Predictions of a model fitted to DFT (not simulated directly)

C4H4Li2N6 (space group C222_1)
functional: ML-r2SCAN+rVV10
remark: without LO-TO splitting
ω_max(Γ): 3477 cm⁻¹

RbTlPdI4 (space group Pmmm)
functional: ML-DFT (r2SCAN)
hole eff. mass: 1.26 m0

LaPdBN(111) (space group P4/mmm)
functional: ML-DFT (r2SCAN)
r2SCAN-calculated oxygen adsorption energy ΔE_O: -1.88 eV

NbCo2Cu (space group P4/mmm), interstitial Nb (Nb_i) diffusion, path: the easiest
functional: ML-r2SCAN on a learned potential's paths
E_mig: 1.00 eV

Nb (110) (Im-3m) contact on CdGeAs2 (100) (I-42d)
functional: ML-r2SCAN+rVV10 with HSE06 band edges
remark: this method failed a lab check
n-type Schottky barrier: 0.13 eV

a-GaLaOx (Ga:La = 58:42)
functional: ML-r2SCAN+rVV10
remark: a learned potential made the glass
density: 5.67 g/cm³

ZrNiIn5 (space group P4/mmm)
functional: ML-DFT (r2SCAN)
bulk modulus K: 84 GPa

R-3 YI3(0001) on F-43m CdTe(100)
functional: ML-r2SCAN+rVV10 with HSE06 band edges
valence band offset Ev(film) − Ev(substrate): -1.92 eV